## Sr9TiFe3Pd4Ru4O21 in P-6m2
ML-DFT (r2SCAN) results
Weiss temperature θW: -868 K